Approximate values from a learned model for real and hypothetical materials

We ran ML-r²SCAN on Sr3Cd2Sb4 in C2/m and found that its bulk modulus is 36.8 GPa.
When TiPt2Zn in Fm-3m is calculated with ML-r²SCAN, the enthalpy of formation is -0.80 eV per atom.
When Ni(001) on Bi2O3(010) is calculated with ML-r²SCAN+rVV10 (remark: this method failed a lab check), the work of separation W_sep is 1.29 J m⁻².
We ran ML-r²SCAN+rVV10 with HSE06 band edges on C2/m Nb2Se(001) on I4/mmm SnF4(001) (remark: this method failed a lab check) and found that its Schottky barrier to the conduction band is 0.05 eV.
We ran ML-r²SCAN on Cs4Nb2Cr2Co4Au3 in Cmce and found that its enthalpy of formation is 0.06 eV per atom.
When Cs2Al2Sc in R-3m is calculated with ML-r²SCAN, the predicted E_gap is 0.00 eV.
We ran ML-r²SCAN on Sr2AgZnN in P2_1/m and found that its bulk modulus is 42.3 GPa.
When largely disordered Zr3Rh/a-HfO2, interfacial oxygen 2 nm⁻² is calculated with ML-r²SCAN (remark: a learned potential made the glass), the rigid work of separation is 3.92 J m⁻².